Output of a DFT surrogate for possibly hypothetical materials (not calculations):

We ran ML-HSE06 on the (113) surface plane of Cu₂MoWF₁₂ in Fmm2, No. 42 (from the bulk band edges) and found that its E_vac − E_VBM is 7.20 eV. When Cr₆Ni₇Si₁₆ in I4/mmm, No. 139 is calculated with ML-r2SCAN, the bulk modulus B is 185 GPa. We ran ML-r2SCAN and HSE06 on Cu₂O(SO₄) (copper(II) oxysulfate) in C2/m, No. 12 and found that its optical permittivity ε_opt is 3.18. We ran ML-r2SCAN+rVV10 with HSE06 band edges on H in an interstitial position (Hᵢ) in Bi₂TeSe₂ in R-3m, No. 166 (optimal growth conditions for forming the defect) (remark: further charges may be stable) and found that its defect formation energy with EF halfway between the VBM and CBM is 1.20 eV.